Q: What does ML-r2SCAN+U give for Ba2LaO5 in Pnma?
A: The elastic tensor component C33 is 106 GPa.

Q: What does ML-r2SCAN meta-GGA give for Al1 Cu1 Mo3 Nb3 in R3?
A: The elastic tensor component C33 is 312 GPa.

Q: What does ML-r2SCAN meta-GGA give for Mn1 O4 Sn2 in P4_2/mbc?
A: The elastic tensor component C33 is 171 GPa.

Q: What does ML-r2SCAN meta-GGA give for Y2O2S (diyttrium dioxide sulfide) in I4/mmm?
A: The elastic tensor component C33 is 179 GPa.

Task: estimate the ML-r2SCAN meta-GGA result for Rh1 Zn2 in Cmcm.
Answer: elastic tensor component C33 247 GPa

Task: estimate the ML-r2SCAN meta-GGA result for Mg1 Nd2 Ni2 in P4/mbm.
Answer: elastic tensor component C33 88 GPa

Task: estimate the ML-r2SCAN+rVV10 and r2SCAN result for TiMo3Se8 in P-6m2.
Answer: elastic tensor component C33 40 GPa

Task: estimate the ML-r2SCAN meta-GGA result for Sr8AlRh3O16 in I-42m.
Answer: elastic tensor component C33 221 GPa

Q: What does ML-r2SCAN meta-GGA give for Ag2 Ba1 In1 Mg1 in I-4m2?
A: The elastic tensor component C33 is 57 GPa.

Task: estimate the ML-r2SCAN+rVV10 result for Co2 Pt3 Se2 in C2/m.
Answer: elastic tensor component C33 161 GPa

Task: estimate the ML-r2SCAN meta-GGA result for Au3 Co1 Ni4 in P4/mmm.
Answer: elastic tensor component C33 212 GPa

Task: estimate the ML-r2SCAN+rVV10 and r2SCAN result for LiGaCl4 (lithium tetrachlorogallate) in P2_12_12_1.
Answer: elastic tensor component C33 27 GPa

Q: What does ML-r2SCAN meta-GGA give for Ge3 La4 Pt8 Si3 Ti2 in Cmcm?
A: The elastic tensor component C33 is 222 GPa.

Q: What does ML-r2SCAN meta-GGA give for Ba1 Ga4 La1 in P6/mmm?
A: The elastic tensor component C33 is 94 GPa.

Q: What does ML-r2SCAN+rVV10 give for Si4H10AlClN2O in P-1?
A: The elastic tensor component C33 is 25 GPa.

Task: estimate the ML-r2SCAN meta-GGA result for La2 P4 Y1 Zr1 in P2/m.
Answer: elastic tensor component C33 155 GPa

Task: estimate the ML-r2SCAN meta-GGA result for In1 Mg1 in P6_3/mmc.
Answer: elastic tensor component C33 76 GPa

Q: What does ML-r2SCAN meta-GGA give for MnIr4N4 in P42/n?
A: The elastic tensor component C33 is 513 GPa.

Q: What does ML-r2SCAN meta-GGA give for Pd3 Y2 in I4/mmm?
A: The elastic tensor component C33 is 151 GPa.

Q: What does ML-r2SCAN meta-GGA give for Cs1 Pt1 Te3 U1 in Cmcm?
A: The elastic tensor component C33 is 73 GPa.

Q: What does ML-r2SCAN meta-GGA give for In3 Mg1 Sr3 in C2/m?
A: The elastic tensor component C33 is 51 GPa.

Task: estimate the ML-r2SCAN meta-GGA result for Zr2Ta3W in R-3m.
Answer: elastic tensor component C33 246 GPa

Q: What does ML-r2SCAN meta-GGA give for Mg1 Pt4 Ti5 in P4/mmm?
A: The elastic tensor component C33 is 261 GPa.

Task: estimate the ML-r2SCAN+U result for Mg1 Mo1 O6 Y2 in P1.
Answer: elastic tensor component C33 239 GPa